| formula | symmetry | system | method | remark | E(0/-1) - E_VBM [eV] |
|---|---|---|---|---|---|
| monoclinic Sr2MgTeO6 | C2/m | nitrogen atom occupying an oxygen lattice site (N_{O}) | ML-r2SCAN with HSE06 band edges | further charges may be stable | 2.30 |